Rough figures, taken from calculations and perturbed at random

Compound, System, Method, Remark, Binding energy of the neutral pair [eV]
antiferrodistortive SrTiO3, Sc replacing a Ti atom next to a vacant Sr site, approximate HSE06, "sensitive to the host's soft mode; the perfect host can distort, which the reference lacks; the host may rearrange around Sc_Ti–v_Sr(0); the host may rearrange around v_Sr(0)", 0.57